ML-r2SCAN + spin-orbit coupling predicts that YZr2Pt2AuSb4 in Cc has a r2SCAN gap with SOC of 0.67 eV.

ML-r2SCAN + spin-orbit coupling gives rhombohedral CsUO₂(IO₃)₃ in R3̄m a r2SCAN gap with SOC of 2.29 eV.

ML-r2SCAN + spin-orbit coupling predicts that monoclinic CeAl₂B₂O₈ in C2 has a r2SCAN gap with SOC of 1.29 eV.

ML-r2SCAN + spin-orbit coupling predicts that orthorhombic Ba₃GaN₃ in Pnma has a r2SCAN gap with SOC of 1.28 eV.

ML-r2SCAN + spin-orbit coupling predicts that Cs17Bi2Au6Br15 in I41/a has a r2SCAN gap with SOC of 1.97 eV.

ML-r2SCAN + spin-orbit coupling predicts that Na2In2(Te4O10)(TeO3)2 in C2/c has a r2SCAN gap with SOC of 3.67 eV.

ML-r2SCAN + spin-orbit coupling gives rhombohedral Y₂NF₃ in R3̄m a r2SCAN gap with SOC of 3.48 eV.

ML-r2SCAN + spin-orbit coupling gives orthorhombic CaYCuSeO₂ in Cmcm a r2SCAN gap with SOC of 2.02 eV.

ML-r2SCAN + spin-orbit coupling predicts that orthorhombic Si₃Sn₃Hg₄S₁₆ in Pnnm has a r2SCAN gap with SOC of 1.60 eV.

ML-r2SCAN + spin-orbit coupling gives triclinic C₇H₅SO₄ in P1̄ a r2SCAN gap with SOC of 2.73 eV.

ML-r2SCAN + spin-orbit coupling predicts that orthorhombic Fr₂Se₃ in Cmc2₁ has a r2SCAN gap with SOC of 1.00 eV.

ML-r2SCAN + spin-orbit coupling gives Sr4Ta3Al3Ge3O26 in Pm a r2SCAN gap with SOC of 2.61 eV.

ML-r2SCAN + spin-orbit coupling predicts that tetragonal CaGa₂GeN₄ in I4̄2m has a r2SCAN gap with SOC of 2.22 eV.

ML-r2SCAN + spin-orbit coupling predicts that trigonal RhSe₂F in P3m1 has a r2SCAN gap with SOC of 0.94 eV.

ML-r2SCAN + spin-orbit coupling predicts that orthorhombic RbC₂SO₂F₅ in Ccce has a r2SCAN gap with SOC of 5.84 eV.

ML-r2SCAN + spin-orbit coupling gives monoclinic WO₂Br₂ (tungsten dioxydibromide) in Cc a r2SCAN gap with SOC of 1.30 eV.

ML-r2SCAN + spin-orbit coupling predicts that Cs2RbMgBr5 in Immm has a r2SCAN gap with SOC of 4.30 eV.

ML-r2SCAN + spin-orbit coupling gives tetragonal AgSrPO₄ in I4̄ a r2SCAN gap with SOC of 2.68 eV.

ML-r2SCAN + spin-orbit coupling gives triclinic C₈H₆ClN₃Se in P1̄ a r2SCAN gap with SOC of 2.12 eV.

ML-r2SCAN + spin-orbit coupling gives TiPAu4N9O9 in P-1 a r2SCAN gap with SOC of 1.41 eV.

ML-r2SCAN + spin-orbit coupling predicts that orthorhombic GeO (germanium monoxide) in Cmcm has a r2SCAN gap with SOC of 1.60 eV.

ML-r2SCAN + spin-orbit coupling gives tetragonal Ba₅Sb₂OS in P4/mmm a r2SCAN gap with SOC of 0.64 eV.

ML-r2SCAN + spin-orbit coupling predicts that monoclinic LiUPaO₆ in P2₁/c has a r2SCAN gap with SOC of 1.88 eV.

ML-r2SCAN + spin-orbit coupling gives BaCaF4 in R-3m a r2SCAN gap with SOC of 7.39 eV.

ML-r2SCAN + spin-orbit coupling gives triclinic Cs₂V₂SbP₃S₁₆ in P1̄ a r2SCAN gap with SOC of 1.31 eV.

ML-r2SCAN + spin-orbit coupling predicts that Tl2InAsO4 in P21/c has a r2SCAN gap with SOC of 2.49 eV.

ML-r2SCAN + spin-orbit coupling predicts that Bi4SbP3S12 in P1 has a r2SCAN gap with SOC of 1.35 eV.

ML-r2SCAN + spin-orbit coupling predicts that tetragonal AgAlSi₂As₄ in I4̄ has a r2SCAN gap with SOC of 1.13 eV.

ML-r2SCAN + spin-orbit coupling gives orthorhombic ZnInAlF₆ in Imma a r2SCAN gap with SOC of 4.26 eV.

ML-r2SCAN + spin-orbit coupling gives triclinic KNaNb₄Se₄O₁₉ in P1̄ a r2SCAN gap with SOC of 3.07 eV.

ML-r2SCAN + spin-orbit coupling predicts that monoclinic C₁₀H₁₀Br₂N₆O₂Zn in P2₁/m has a r2SCAN gap with SOC of 2.38 eV.

ML-r2SCAN + spin-orbit coupling gives monoclinic C₁₃H₉MgClO₄ in C2/m a r2SCAN gap with SOC of 3.11 eV.